Approximate values: calculated results with some random noise added.

Our approximate r²SCAN estimate of the segregation energy at the deepest site for Sc dissolved in Pd at 900 K is -0.4 eV.
For the upper bound on the migration barrier (in all three dimensions) of Br migration by the interstitial mechanism in GeO2 (P3121, α-quartz, charge +1), approximate r²SCAN yields about 1.8 eV.
Question: For the phosphorus impurity occupying silicon site 1 in plane 1, surrounded by 4 Si, at an amorphous Zr₀.₅₀Si₀.₅₀ contact on silicon (sample 3), what is the segregation energy from the bulk in approximate r2SCAN (VASP, relaxed)? Answer: about -0.42 eV.
Approximate r²SCAN | the crystalline NbTiC₂/amorphous Al₂O₃ interface, interfacial oxygen 7 nm⁻² (remark: a learned potential made the glass) | unrelaxed work of separation | about 2.07 J/m²
The approximate HSE06 prediction for the binding energy (positive if they attract) (between neutral defects) of a Ge-for-La substitution complexed with a Zr-for-La substitution in A-lanthanum(III) oxide (remark: Ge_La–Zr_La(0) has rearranged away from the named sites; the host may rearrange around Ge_La–Zr_La(0); a level of Zr_La(0) may be missing) is 3.03 eV.
Within approximate r2SCAN+rVV10 with HSE06 band edges, the electron barrier from the lower sheet into the upper for 1L-SiH/1L-WSi₂N₄ comes to about 0.24 eV.
